{"formula": "La2Pd4CuGa3", "sg": "#115", "xc": "ML-DFT-r2SCAN", "cohesion energy [eV/atom]": 4.43}
{"formula": "Y2ZrN2Se2", "sg": "#139", "xc": "ML-DFT-r2SCAN", "effective mass of electrons in the (001) plane [m₀]": 0.276}
{"formula": "Tl(0001) on MgO(110) (rock salt structure)", "xc": "ML-r2SCAN+rVV10", "metal–substrate distance [Å]": 2.55}
{"formula": "Cs2KGa3F12", "sg": "R-3m", "xc": "ML-r2SCAN + SOC", "conduction-band spin splitting [meV]": 0.0}
{"formula": "Na9Ca3Gd3AsCl21", "sg": "R-3m", "xc": "ML-r2SCAN + SOC", "SOC-induced valence-band spin splitting [meV]": 0.00}
{"formula": "Sr3Cu3(PO4)4", "sg": "#24", "xc": "ML-DFT-r2SCAN", "energy distance to the next-lowest conduction band with the same spin orientation [eV]": 0.02}
{"formula": "La2Mg10Tl4Ga3Cu5", "sg": "C2/m", "xc": "ML-DFT-r2SCAN", "optical reflectivity R at 450 nm [%]": 65.9}
{"formula": "KO3", "sg": "Imm2", "xc": "ML-r2SCAN shifted to the HSE06 gap", "zero-frequency electronic refractive index": 1.581}
{"formula": "Pb2GaO3Cl", "sg": "P4/nmm", "xc": "ML-r2SCAN + SOC", "bandgap (r2SCAN, SOC included) [eV]": 2.30}
{"formula": "Pb2MnWO6", "sg": "#225", "xc": "ML-r2SCAN+U shifted to the HSE06 gap", "zero-frequency electronic refractive index": 2.48}
{"formula": "Zn2Ga4Au3", "sg": "#12", "xc": "ML-DFT-r2SCAN", "E_coh (SOC) [eV/atom]": 2.87}
{"formula": "U2SeO7", "sg": "#31", "xc": "ML-r2SCAN+rVV10", "Young's modulus E [GPa]": 88}